Calculated results with some random noise added

{"compound": "wurtzite gallium nitride", "space_group": "P6_3mc", "system": "Ge–vacancy pair moving on the Ga sublattice, q=-2", "method": "approximate HSE06 hybrid DFT", "migration energy barrier Em parallel to the (0 0 1) plane [eV]": 2.32}
{"compound": "rutile tin dioxide", "space_group": "P4_2/mnm", "system": "Be diffusing interstitially, q=+2", "method": "approximate r2SCAN meta-GGA", "E_mig along [0 0 1] [eV]": 0.88}